# Estimates from a network trained on simulations for materials that may not exist

ML-HSE gives interstitial V in AlVO4 (I41/a) (remark: further charges may be stable) an acceptor ionization energy (0/-) of 3.2 eV.
ML-r²SCAN with HSE06 band edges gives the yttrium antimonide/gallium nitride (10-10) contact (remark: this method failed a lab check) an n-type barrier height of 0.9 eV.
ML-r²SCAN gives Na2Rh2NpS6 (C2/m) an electron effective mass m* of 1.6 m_e.
ML-r²SCAN+U gives Nd2NiO4 (I4/mmm) a G-modulus of 85 GPa.
ML-r²SCAN gives Nb4FeGe3OsC3 (P6/mmm) a predicted band gap of 0.0 eV.
ML-r²SCAN+U predicts that TlFeO2 (C2/m) has a predicted band gap of 2.2 eV.
ML-r²SCAN predicts that Sr2Au3Ga4Bi (P-4m2) has a Drude plasma frequency of 4.4 eV.
ML-r²SCAN gives K3La3AgZn4GaSe3S9 (P3) a G-modulus of 21 GPa.
ML-HSE06 + spin-orbit coupling gives a silicon/GaAs1−xSbx (x = 0.25) heterostructure grown on Si0.5625Ge0.4375(110) (remark: this method failed a lab check) a valence band discontinuity ΔEv (positive if higher in Si) of -0.7 eV.
ML-r²SCAN+rVV10 gives CuPS2 (R-3) a predicted band gap of 1.4 eV.
ML-r²SCAN with HSE06 band edges gives the MoRh3/aluminum nitride (0001) contact (remark: this method failed a lab check) an n-type barrier height of 3.3 eV.
an ML model of a dielectric-dependent hybrid + spin-orbit coupling predicts that a Ba0.5Sr0.5Zr0.25Hf0.75O3/strontium hafnate heterostructure grown on Ba0.5Ca0.5HfO3(001) (remark: this method failed a lab check) has a valence band discontinuity ΔEv (positive if higher in Ba0.5Sr0.5Zr0.25Hf0.75O3) of 0.0 eV.
ML-r²SCAN+U predicts that PbBiFeCrO6 (Imm2) has an electron effective mass m* of 2.0 m_e.
ML-r²SCAN with HSE06 band edges predicts that Ge on the Mn site in MnGe3O8 (Immm) (at the chemical potential limit most favorable to the defect) (remark: further charges may be stable) has a formation energy (EF = Eg/2) of 0.1 eV.
ML-HSE06 on a learned potential's paths predicts that Si migration by the interstitial mechanism in ZnReSiO2N2 (P-1) (charge: 2, path: the easiest) has an activation barrier for hopping of 1.4 eV.
ML-r²SCAN predicts that YIrGe2 (Immm) has a G-modulus of 61 GPa.
ML-r²SCAN predicts that an amorphous SiO2/HfO2 stack with a layer of cerium oxide (remark: a learned potential made the glass; this method failed a lab check; the HfO2 is largely crystalline) has a ΔVt of -0.49 V.
ML-HSE predicts that the (01-1) surface of Hf7ZrO16 (P-1) (from the bulk band edges) has an ionization potential of 7.4 eV.
ML-r²SCAN predicts that Se in Al at 550 K has a free energy change per solute atom on segregation from the bulk to grain boundaries of -0.9 eV.
ML-r²SCAN predicts that the (111) face of Sc3N2 (C2/m) has a work function φ of 2.8 eV.
ML-r²SCAN+U gives the (11-1) surface of NiSn6RuF18 (Cc) (from the bulk band edges) an ionization potential of 6.1 eV.
ML-r²SCAN+rVV10 predicts that melt-quenched amorphous (In2O3)0.469(MgO)0.312(Ga2O3)0.094(WO3)0.125 (remark: a learned potential made the glass) has an E-modulus of 106 GPa.
ML-r²SCAN+rVV10 gives melt-quenched amorphous (Al2O3)0.38(SiO2)0.54(B2O3)0.08 (remark: a learned potential made the glass) an E-modulus of 91 GPa.
ML-r²SCAN+rVV10 gives Ba6Mg3Ge6Te6Mo8 (Pmmm) a Drude plasma frequency of 1.8 eV.